Estimated by a model fitted to DFT

With ML-estimated HSE06, we obtain for interstitial Si diffusion in AlN in P63mc (wurtzite, charge +2) a migration barrier of 1.27 eV. Calculations on a complex of a Co atom at an interstitial site and a Cr_i interstitial in HfO2 in Pca21 with estimated HSE06 (remark: shallow levels aren't counted) yield a thermodynamic charge transition level (+4/+3) from the valence band of 2.33 eV. Calculations on substitutional boron on the silicon sublattice paired with a lithium interstitial in diamond cubic Si in Fd-3m with ML-estimated HSE06 yield a neutral binding energy of 1.48 eV. Calculations on the Mg_Al-Fe_i complex in θ-Al2O3 with ML-predicted HSE06 yield a binding energy of the neutral pair of 4.7 eV. With ML-predicted HSE06, we obtain for a vacancy on the N sublattice in the first coordination shell of Re substituting for B in bulk hexagonal BN an energy released by the reaction Re_B(+1) + v_N(+1) → Re_B–v_N(+2) of 1.87 eV. Calculations on the 1NN complex of Ti occupying one Si site with substitutional In on the C site in 4H-SiC with ML-predicted HSE06 (remark: shallow levels aren't counted) yield a 0/-1 transition level relative to the CBM (downward) of 1.43 eV. Calculations on Nb occupying one Ga site and the Te-on-O substitution on neighbouring sites in β-Ga2O3 in C2/m with ML-predicted HSE06 yield a stabilization energy of the pair in Nb_Ga(0) + Te_O(0) → Nb_Ga–Te_O(0) of 0.25 eV. With ML-predicted HSE06, we obtain for substitutional Ge on the Cd site in the first coordination shell of the Si_Te substitutional defect in zinc-blende CdTe a pair binding energy at total charge -2 of 0.53 eV. Calculations on the O interstitial in the first coordination shell of substitutional Cd on the Ga site in wurtzite GaN with ML-HSE06 yield a binding energy (positive if they attract) (Cd_Ga(0) + O_i(0) → Cd_Ga–O_i(0)) of 0.73 eV. With surrogate HSE06, we obtain for a single Ge atom replacing Si with P occupying one Si site as its nearest neighbour in low quartz (SiO2) a stabilization energy of the pair in Ge_Si(0) + P_Si(-1) → Ge_Si–P_Si(-1) of 1.11 eV. With surrogate HSE06, we obtain for the first-neighbour pair formed by a vacancy on the O sublattice and a single Zr vacancy in baddeleyite (ZrO2) a pair binding energy for a Fermi level at the conduction band's bottom of 0.35 eV. With ML-HSE06, we obtain for substitutional Hf on the Si site as a nearest neighbour of a single Cl interstitial in orthorhombic Si2N2O a binding energy with pair and constituents neutral of 0.84 eV.